Estimates, from a fitted model

For each compound: ML-estimated band gap [eV]; ML-estimated formation enthalpy [eV/atom]
Nd2TeS6 | 1.82 -1.38
CsGdTe2 | 2.34 -1.60
Y2.85Zr0.15Ni0.5SiS7 | 2.01 -1.82
TbAs0.75V0.25O3 | 2.15 -2.83
La5Cu5.064Zn1.266S7O4 | 2.32 -1.99
Pt0.7275Ir0.2425S2 | 0.87 -0.42
Ni5Al2F16 | 5.70 -2.77
BaHN | 2.40 -0.73
KBa(BO2)3 | 5.33 -2.81
CsGaMnSe3 | 2.24 -1.07
AgH0.99F0.01 | 2.16 0.18
Ho2ZnGe2Se6 | 1.52 -1.15
Na3SmSb2 | 0.73 -0.76
TmV11S16 | 0.08 -1.22
La1.29Gd1.71TaO7 | 4.42 -3.68
Eu0.2Mn0.8S | 1.81 -1.29
SrTi0.99In0.01O3 | 3.21 -3.46
Br2O3 | 3.00 -0.04
Ho3Ga4.85Fe0.15O12 [Ia-3d, cubic] | 4.00 -2.91
CsMgNbS4 | 2.57 -1.38
Sr1.97La0.03FeSbO6 | 2.37 -2.47
ZnCu1.7Ag0.3SnSe4 [I-4, tetragonal] | 0.98 -0.48
K5Gd3Sn4Cl22 | 3.90 -1.98
FeLaKSe3 | 1.08 -1.46